# ML estimates for materials that may not exist (not first-principles results)

| compound | method | interfacial distance [angstrom] |
|---|---|---|
| Cd (0001) in contact with RuO2 (110) | ML-r²SCAN+rVV10 | 1.7 |